Surrogate-model predictions

Calculations on hafnium nitride (100) on CoGa₃(100) with ML-predicted r2SCAN+rVV10 yield a work of separation of 2.2 J/m².
With ML-predicted r2SCAN+rVV10, we obtain for silver(110) on SrMg₂As₂(101̄1) (remark: this method failed a lab check: work of separation) a work of separation of 1.3 J/m².
Calculations on Fm-3m TiC(100) on Im-3m Li(110) with ML-predicted r2SCAN+rVV10 yield a work of separation of 1.8 J/m².
Calculations on antimony(011̄5) on Mo₅Ge₃(101) with ML-predicted r2SCAN+rVV10 yield a work of separation of 2.1 J/m².
With ML-predicted r2SCAN+rVV10, we obtain for iridium(110) on Bi₄Se₃(0001) a work of separation of 2.3 J/m².
With ML-predicted r2SCAN+rVV10, we obtain for I-4 ZnIn2Se4(100) on P-4m2 AlInP2(100) [zincblende (110)] a work of separation of 0.7 J/m².
Calculations on holmium monosulfide (100) on Zr₃Te(110) with ML-predicted r2SCAN+rVV10 yield a work of separation of 2.1 J/m².
With ML-predicted r2SCAN+rVV10, we obtain for the beryllium(0001)/N-ended tungsten carbide-structured tantalum nitride (101̄2) interface (remark: this method has passed no lab check, and failed one on pairs that react) a work of separation of 2.9 J/m².
With ML-predicted r2SCAN+rVV10, we obtain for SrNb₄O₆(001) on PdP₂O₆(010) (remark: this method failed a lab check: work of separation) a work of separation of 1.8 J/m².
Calculations on boron arsenide (111)B on KYS₂(0001) with ML-predicted r2SCAN+rVV10 yield a work of separation of 0.4 J/m².
With ML-predicted r2SCAN+rVV10, we obtain for P6/mmm TiB2(0001) on F-43m YNiSb(110) (remark: this method failed a lab check: work of separation) a work of separation of 3.5 J/m².
With ML-predicted r2SCAN+rVV10, we obtain for Pm-3m YbIn(110) on P21/m PbTi3O7(100) (remark: this method failed a lab check: work of separation) a work of separation of 2.1 J/m².
Calculations on MgO₂H₂(0001) on arsenic telluride (100) with ML-predicted r2SCAN+rVV10 yield a work of separation of 0.2 J/m².
With ML-predicted r2SCAN+rVV10, we obtain for HgIn(112̄0) on Ca₂AsI(101̄4) (remark: this method failed a lab check: work of separation) a work of separation of 0.7 J/m².
With ML-predicted r2SCAN+rVV10, we obtain for dihafnium silicide (101) on NbRu(101) a work of separation of 4.3 J/m².
Calculations on calcium chromate (110) on platinum(II) sulfide (110) with ML-predicted r2SCAN+rVV10 yield a work of separation of 0.6 J/m².
With ML-predicted r2SCAN+rVV10, we obtain for Ir₃Si(101) on lead bromide (001) (remark: this method failed a lab check: work of separation) a work of separation of 1 J/m².
Calculations on I4/mmm Mn2Au(110) on P63mc MoN(10-10) with ML-predicted r2SCAN+rVV10 yield a work of separation of 2.9 J/m².
With ML-predicted r2SCAN+rVV10, we obtain for HoHg(111) on tantalum diantimonide (001) a work of separation of 2.7 J/m².
With ML-predicted r2SCAN+rVV10, we obtain for palladium diarsenide (100) on Cs₂HgO₂(001) (remark: this method failed a lab check: work of separation) a work of separation of 0.3 J/m².
Calculations on I41/amd Mo2N(001) on Fm-3m HfO2(111) with ML-predicted r2SCAN+rVV10 (remark: this method failed a lab check: work of separation) yield a work of separation of 1.9 J/m².
With ML-predicted r2SCAN+rVV10, we obtain for magnesium(0001) on sodium chloride (100) (remark: this method failed a lab check: work of separation) a work of separation of 0.2 J/m².
Calculations on Hf₅Al₃N(101̄0) on tetragonal lead titanate (100) with ML-predicted r2SCAN+rVV10 (remark: this method failed a lab check: work of separation) yield a work of separation of 2.1 J/m².
Calculations on PdGa(100) on strontium orthotitanate (001) with ML-predicted r2SCAN+rVV10 (remark: this method failed a lab check: work of separation) yield a work of separation of 0.9 J/m².
With ML-predicted r2SCAN+rVV10, we obtain for tantalum(110) on YbPd(110) a work of separation of 3.4 J/m².
Calculations on Pnma PbBr2(001) on R-3m Sr2NI(11-20) with ML-predicted r2SCAN+rVV10 yield a work of separation of 0.5 J/m².
With ML-predicted r2SCAN+rVV10, we obtain for Fm-3m Li2O(111) on Fm-3m HfO2(111) a work of separation of 0.4 J/m².
With ML-predicted r2SCAN+rVV10, we obtain for niobium diboride (101̄1) on Ba₃SnO(110) a work of separation of 1.1 J/m².
With ML-predicted r2SCAN+rVV10, we obtain for nickel ditelluride (0001) on chrome carbide (001) a work of separation of 2.3 J/m².
Calculations on iron monoboride (001) on cesium peroxide (010) with ML-predicted r2SCAN+rVV10 (remark: this method failed a lab check: work of separation) yield a work of separation of 0.5 J/m².
With ML-predicted r2SCAN+rVV10, we obtain for I4/mcm Cr5B3(112) on P6/mmm ThNi2(10-10) a work of separation of 5.2 J/m².
Calculations on rhombohedral lanthanum aluminate (011̄2) on gallium phosphide (100) with ML-predicted r2SCAN+rVV10 yield a work of separation of 1.8 J/m².